Surrogate-model predictions

Formula & Space group & Case & Method & Remark & Result \\
\hline
ZnSe & - & S_Se + V_Se complex in charge state +1, zinc-blende & estimated HSE06 & - & migration barrier 1.95 eV \\
rock-salt MgO & - & +1 state of Ni on interstitial sites & estimated r2SCAN & - & migration barrier 0.43 eV \\
α-quartz SiO2 & - & C on O's site next to Cu on Si's site & ML-estimated HSE06 & shallow levels aren't counted & energy of the +1/-1 transition above the valence band top 3.44 eV \\
wurtzite GaN & - & Mo_Ga-Te_N pair & ML-estimated HSE06 & - & binding energy (positive if they attract) (Mo_Ga(0) + Te_N(+1) → Mo_Ga–Te_N(+1)) 0.64 eV \\
bixbyite Y2O3 & - & Si_Y-Be_i pair & ML-estimated HSE06 & - & binding energy (positive if they attract) (between neutral defects) 1.98 eV \\
SiGe, ordered as zinc blende (the real alloy is random) & - & complex of a Sc_Si substitution and a vacant Si site & ML-HSE06 & - & reaction energy gain for Sc_Si(-1) + v_Si(0) → Sc_Si–v_Si(-1) 0.37 eV \\
diamond & - & one O atom in an interstitial position and S at a site normally held by C side by side & surrogate HSE06 & - & binding energy (positive if they attract) (S_C(+2) + O_i(0) → S_C–O_i(+2)) 0.27 eV \\
monoclinic HfO2 & P21/c & Al on Hf's site next to interstitial O & surrogate HSE06 & - & reaction energy gain for Al_Hf(-1) + O_i(+2) → Al_Hf–O_i(+1) 1.69 eV \\
CaF2 & Fm-3m & interstitial carbon beside tellurium substituting for fluorine & ML-predicted HSE06 & - & complex binding energy, Te_F(+1) + C_i(+2) → Te_F–C_i(+3) 1.9 eV \\
zinc-blende ZnTe & - & Mn_Zn-S_Te complex & ML-HSE06 & - & stabilization energy of the pair in Mn_Zn(-1) + S_Te(0) → Mn_Zn–S_Te(-1) 0.33 eV \\
monoclinic ZrO2 & P21/c & Sb on Zr's site next to interstitial F & ML-estimated HSE06 & - & fixed-charge binding energy (q = 0) 0.32 eV \\
3C-SiC & - & complex of N substituting for C and O replacing a Si atom & ML-HSE06 & - & fixed-charge binding energy for N_C(+1) + O_Si(+1) → N_C–O_Si(+2) 0.32 eV \\
AlAs & - & Zr_i carrying total charge +2, zinc-blende & ML-estimated HSE06 & - & hopping barrier for long-range diffusion 1.93 eV \\
β-Si3N4 & P63/m & N on Si's site next to interstitial O & ML-predicted HSE06 & - & binding energy for all-neutral constituents 1.93 eV \\
litharge-type SnO & - & Hf replacing a Sn atom beside Al in place of one Sn atom & ML-predicted HSE06 & - & binding energy (positive if they attract) (Al_Sn(-1) + Hf_Sn(0) → Al_Sn–Hf_Sn(-1)) 0.06 eV \\
β-Ga2O3 & - & interstitial Li beside Na on the Ga site & estimated HSE06 & shallow levels aren't counted & transition level above valence band (+1/0) 0.83 eV \\